Surrogate-model predictions

compound	symmetry	system	method	result
silicon	-	single H interstitial directly beside Mg on the Si sublattice	ML-HSE06	binding energy with the Fermi level at the conduction band's bottom 1.07 eV
tetragonal SrTiO3	I4/mcm	Hf substituting for Ti adjacent to Ge on the Ti sublattice	ML-estimated HSE06	binding energy, neutral complex from neutral partners -0.14 eV